Machine-learning estimates, not calculations

When aluminum in place of one silicon atom paired with substitutional magnesium on the carbon sublattice in 4H-SiC (space group P63mc) is calculated with surrogate HSE06, the pair binding energy for a Fermi level at the conduction band's bottom is -1.49 eV.